| formula | space group | functional | remark | result |
|---|---|---|---|---|
| hexagonal Os3Sn | P-6m2 | ML-r2SCAN meta-GGA | - | shear modulus 108 GPa |
| Y0.5La0.5ScO3/KNbO3 heterojunction grown on Sr0.5Pb0.5HfO3(001) | - | an ML model of a dielectric-dependent hybrid with spin–orbit coupling | this method failed a lab check | hole barrier from the first layer into the second -0.34 eV |
| triclinic Tl3CaBa2Sb3As2 | P-1 | ML-r2SCAN+rVV10 | - | formation energy -0.69 eV/atom |
| orthorhombic SnAg2SrTe3S | Pnma | ML-r2SCAN+rVV10 | - | hole mass 0.51 m_e |